Approximate values from a learned model.

## Al-V-Mo-W compound AlV3Mo6W2 [#139]
ML-r2SCAN results
ε2^inter(1 eV): 58

## VGaSiRh4Au [P4/mmm]
ML-r2SCAN results
ε2^inter(1 eV): 38.9

## Y-Li-Sn compound Y4LiSn3 [#25]
ML-r2SCAN results
ε2^inter(1 eV): 19.9

## SrOs4Sb12 [Im-3]
ML-r2SCAN results
ε2^inter(1 eV): 7.6